A fitted model's guesses for real and hypothetical materials (not first-principles results)

an ML model of the study of a defect (r²SCAN+rVV10, against HSE06's band edges) gives interstitial Ni in HfOS (P4/nmm) (remark: further charges may be stable) a defect's formation energy in mid-gap, under the growth that favours it of 2.8 eV.
an ML model of the study of a defect (r²SCAN+rVV10, against HSE06's band edges) gives Be on Al's site in InAlN2 (Pmc21) (remark: further charges may be stable) a defect's formation energy in mid-gap, under the growth that favours it of 1.9 eV.
ML-r²SCAN with HSE06 band edges gives a Ni-on-Si substitution (NiSi) in SrCaSi (Pnma) (growth conditions giving the lowest defect formation energy) (remark: further charges may be stable) a formation energy with Fermi level in mid gap of 1.4 eV.
ML-r²SCAN+rVV10 with HSE06 band edges predicts that a N-on-Se substitution (NSe) in In₆Se₇ (P2₁/m) (growth conditions giving the lowest defect formation energy) (remark: further charges may be stable) has a formation energy with Fermi level in mid gap of 2.4 eV.